# Predictions of a model fitted to DFT (not calculations)

Formula & Space group & Theory & Electron band mass [m0] \\
\hline
triclinic Zr$_2$H$_8$P$_4$O$_4$S$_2$ & P-1 & ML-r2SCAN+rVV10 & 1.57 \\
TlInTeF6 & P3 & ML-DFT-r2SCAN & 1.25 \\
monoclinic MgB$_2$C$_6$ & P2$_1$/c & ML-DFT-r2SCAN & 0.45 \\
trigonal RhNaRb$_2$H$_6$ & P-3m1 & ML-DFT-r2SCAN & 0.84 \\
Nb3Co3Ni2O16 & C2/c & ML-r2SCAN+U & 3.8 \\
tetragonal ordered Cs$_{0.5}$K$_{1.5}$S & P-4m2 & ML-r2SCAN+rVV10 & 0.37 \\
monoclinic CdLi$_2$P$_4$O$_{12}$ & P2$_1$/c & ML-DFT-r2SCAN & 0.60 \\
trigonal InScCu$_2$O$_4$ & P-3m1 & ML-DFT-r2SCAN & 0.57 \\
ZnAsH & P2 & ML-DFT-r2SCAN & 0.221 \\
trigonal Mn$_3$Rb$_6$Cl$_{14}$ & P3 & ML-r2SCAN+U+rVV10 & 19.5 \\
orthorhombic CuCsK$_2$H$_4$ & Fddd & ML-DFT-r2SCAN & 0.59 \\
orthorhombic ordered Na$_{1.5}$Li$_{0.5}$SrMoF$_8$ & Pca2$_1$ & ML-r2SCAN+U & 25.3 \\
Cs3NaSeSO8 & R-3, #148 & ML-DFT-r2SCAN & 0.63 \\
trigonal Sr$_3$Te$_2$S & P-3m1 & ML-r2SCAN+rVV10 & 0.39 \\
tetragonal ordered Cs$_{0.5}$Rb$_{0.5}$ClF & I4mm & ML-DFT-r2SCAN & 2.37 \\
monoclinic Ti$_3$Bi$_2$O$_9$ & P2$_1$ & ML-HSE06 with spin-orbit coupling where it matters, over all directions & 1.61 \\
CrMo2W3O18 & P-1 & ML-r2SCAN+U & 1.62 \\
Bi12CO20 & I23 & ML-HSE06 with spin-orbit coupling where it matters, over all directions & 0.80 \\
Mg2TiSnC4O12 & P-6c2 & ML-DFT-r2SCAN & 11.4 \\
rhombohedral CaGe$_2$I$_6$ & R-3m & ML-r2SCAN+rVV10 & 0.44 \\
hexagonal MgK$_6$O$_4$ & P6$_3$mc & ML-DFT-r2SCAN & 0.47 \\
monoclinic MnNpLaPCl$_8$ & C2/c & ML-r2SCAN+rVV10 & 15.2 \\
Rb2NaPaS4 & P2/m & ML-r2SCAN+rVV10 & 8.5 \\
LaGaN2 & P212121 & ML-DFT-r2SCAN & 1.18 \\